Estimates for ideal, clean interfaces

| Crystal | Theory | Remark | Work of separation (WoS) [J m-2] |
|---|---|---|---|
| β-W(111) on a hexagonal zinc(0001) substrate | estimated r2SCAN+rVV10 | - | 3.9 |
| cubic germanium(110) on a cubic copper(I) bromide (110) substrate | estimated r2SCAN+rVV10 | - | 1 |
| Pm-3m BaSnO3(110) on C2/m Gd3BiO3(100) | estimated r2SCAN+rVV10 | - | 2.1 |
| trigonal Ti₆O(0001) on a rhombohedral boron(101̄1) substrate | estimated r2SCAN+rVV10 | this method failed a lab check: work of separation | 5.6 |
| Fm-3m Rh(110) on I-42d CuBSe2(101) | estimated r2SCAN+rVV10 | this method failed a lab check: work of separation | 2.6 |
| D03 triiron aluminide (100) on a tetragonal dihafnium silicide (211) substrate | estimated r2SCAN+rVV10 | - | 3.8 |
| rhombohedral molybdenum diboride (011̄2) on an orthorhombic dimolybdenum carbide (101) substrate | estimated r2SCAN+rVV10 | - | 5.8 |
| hexagonal Ti₂GaC(0001) on a tetragonal copper zinc germanium selenide (101) substrate | estimated r2SCAN+rVV10 | this method failed a lab check: work of separation | 3.5 |
| Pa-3 CuS2(100) on F-43m NbFeSb(110) | estimated r2SCAN+rVV10 | this method failed a lab check: work of separation | 2.2 |
| hexagonal tantalum diboride (0001) on an AlB2-type yttrium disilicide (101̄1) substrate | estimated r2SCAN+rVV10 | - | 3.9 |
| α-SeO₂(100) on a cubic strontium chloride (111) substrate | estimated r2SCAN+rVV10 | - | 0.4 |
| orthorhombic chromium monoboride (111) on a monoclinic niobium diarsenide (001) substrate | estimated r2SCAN+rVV10 | - | 3.5 |